# Neural-network predictions for known or invented materials (not simulated directly)

## tetragonal Ti₅Sn₂Sb (space group I4/mmm, no. 139)
ML-r2SCAN meta-GGA results
vt: 3.04 km/s

## tetragonal Y₂CuPt₃Sn₄ (space group P-4m2, no. 115)
ML-r2SCAN meta-GGA results
vt: 1.42 km/s

## orthorhombic NbZn₃ (space group Pnma, no. 62)
ML-r2SCAN meta-GGA results
vt: 2.96 km/s

## orthorhombic AgMnSnS₄ (space group Imma, no. 74)
ML-r2SCAN meta-GGA results
vt: 2.11 km/s